Note: every value here is a machine-learned estimate of the named method's result; none was calculated or measured. Some random noise has been added.

Here the complex binding energy (sum of the two neutral formation energies minus that of the neutral pair) for an interstitial W atom and the Mo-on-Ti substitution on neighbouring sites in tetragonal SrTiO3 is given by surrogate HSE06 as about 2.97 eV.
The surrogate r2SCAN prediction for the relaxed work of adhesion of the interface between Cu(001) and Al-ended 211 MAX-type V2AlC(0001) containing P at 8.0 atoms per nm² (remark: not checked against measurements) is about 1.67 J/m2.
For the Pt(111)/Ti-ended 211 MAX-type Ti2AlC(0001) interface with 8.9 B atoms per square nanometre (remark: not checked against measurements), the film-substrate work of separation (including relaxation, with the impurity remaining on the surface where it is more stable) at the surrogate r2SCAN level of theory is 4.6 J/m².
In surrogate HSE06, the neutral-pair binding energy associated with the first-neighbour pair formed by a single Ag atom replacing Ge and O on the Si sublattice in SiGe is 2.1 eV.
Question: For substitutional Se on the Si site with an interstitial Nb atom as its nearest neighbour in SiGe (F-43m) (remark: all defects neutral), what is the binding energy in surrogate HSE06? Answer: 0.9 eV.
